ML-DFT (r2SCAN) predicts that TiCu2HF7 [#11] has a hole effective mass m_h* of 21.0 m0.
ML-r2SCAN+rVV10 gives Cd4TeS3 [Pmn21] a hole effective mass m_h* of 0.93 m0.